Predictions of a model fitted to DFT for possibly hypothetical materials (not calculations).

At the ML-DFT (r2SCAN) level, Mg3TiO5 (space group #36) (300 K) shows a lattice thermal conductivity κl in the c direction of 5.0 W/mK. At the ML-DFT (r2SCAN) level, Sr2SmSbO6 (space group #14) (300 K) shows a lattice thermal conductivity κl in the c direction of 2.92 W/mK. According to ML-DFT (r2SCAN), CuZnSnO4 (space group #74) (300 K) has a lattice thermal conductivity κl in the c direction of 16.8 W/mK. At the ML-DFT (r2SCAN) level, Li5NCl2 (space group #166) (300 K) shows a lattice thermal conductivity κl in the c direction of 1.99 W/mK. According to ML-DFT (r2SCAN), ScGaO3 (space group #62) (300 K) has a lattice thermal conductivity κl in the c direction of 5.1 W/mK. At the ML-DFT (r2SCAN) level, PbZn4O5 (space group P42/mcm) (at 300 K) shows a lattice thermal conductivity κl in the c direction of 2.28 W/mK. At the ML-r2SCAN+rVV10 level, RaGa2O4 (space group P-42m) (at 300 K) shows a lattice thermal conductivity κl in the c direction of 1.89 W/mK. According to ML-r2SCAN+rVV10, HgBeS2 (space group #122) (300 K) has a lattice thermal conductivity κl in the c direction of 1.70 W/mK. According to ML-DFT (r2SCAN), Al2CS (space group #166) (300 K) has a lattice thermal conductivity κl in the c direction of 5.5 W/mK. According to ML-DFT (r2SCAN), Cs2SnO2 (space group P212121) (at 300 K) has a lattice thermal conductivity κl in the c direction of 0.57 W/mK. At the ML-r2SCAN+U level, CaY2Si3O10 (space group #2) (300 K) shows a lattice thermal conductivity κl in the c direction of 3.06 W/mK. At the ML-DFT (r2SCAN) level, Rb3FeO3 (space group #9) (300 K) shows a lattice thermal conductivity κl in the c direction of 0.75 W/mK. According to ML-DFT (r2SCAN), HgCd2S3 (space group #43) (300 K) has a lattice thermal conductivity κl in the c direction of 0.82 W/mK. According to ML-r2SCAN+rVV10, Cs2LiCl3 (space group #15) (300 K) has a lattice thermal conductivity κl in the c direction of 0.48 W/mK. According to ML-DFT (r2SCAN), NdAgO2 (space group #166) (300 K) has a lattice thermal conductivity κl in the c direction of 11.8 W/mK. According to ML-DFT (r2SCAN), RbBePO4 (space group Pna21) (at 300 K) has a lattice thermal conductivity κl in the c direction of 1.62 W/mK.